Estimated by a model fitted to DFT

Crystal & Functional & Remark & Separation work [J m⁻²] \\
\hline
film of YCo5 (0001) [P6/mmm] on AlInN2 (110) [Pmc2_1] [wurtzite (10-10)] & ML-r2SCAN+rVV10 & this method failed a lab check: work of separation & 2.38 \\